Surrogate-model predictions for real and hypothetical materials:

## Mn5PdPt4 (Pmmm, no. 47)
ML-r2SCAN results
ρ(300 K): 14.2 μΩ·cm

## AgPt5Cu3 (Pmmm, no. 47), (112) surface plane
ML-r2SCAN results
surface energy γ: 1.57 J m-2

## Sr2ZnSnO5 (Cmc2_1, no. 36)
ML-r2SCAN results
G: 50 GPa

## Cu2CdSiS4 (Pmn2_1, no. 31), (110) surface plane
ML-r2SCAN+rVV10 results
surface energy γ: 0.44 J m-2

## DyNiPtO4 (Pnma), interstitial O
ML-DD-RSH-CAM results
remark: further charges may be stable; 4f levels left out
(+/0) charge transition level above the VBM: 0.81 eV

## RbInAl2I8 (P-3, no. 147)
ML-r2SCAN+rVV10 results
average electron effective mass: 0.95 m0

## germanium monoarsenide (P6_3/mmc, no. 194), arsenic–germanium anti-site defect pair, charge: 0
ML-r2SCAN results
formation energy of a pair of neighbouring anti-site defects: 1.04 eV

## Cu(001) on Mo2C(110) (ζ-Fe2N structure)
ML-r2SCAN+rVV10 results
remark: this method failed a lab check
ideal work of separation (W_sep): 3.47 J m-2

## plutonium(IV) bromide (Pbca, no. 61)
ML-r2SCAN+rVV10 results
average electron effective mass: 15.2 m0

## Ag2GaAlS4 (I-4, no. 82), Mg_Al, growth conditions giving the lowest defect formation energy
ML-r2SCAN with HSE06 band edges results
remark: further charges may be stable
formation energy ΔEf with the Fermi level at the center of the bandgap: 0.17 eV

## Bi2FeO6 (P4_2/mnm, no. 136)
ML-r2SCAN+U+rVV10 results
intraband plasma frequency: 1.98 eV

## Ni2BeGa (P4/mmm, no. 123), (221) surface plane
ML-r2SCAN results
surface energy γ: 1.93 J m-2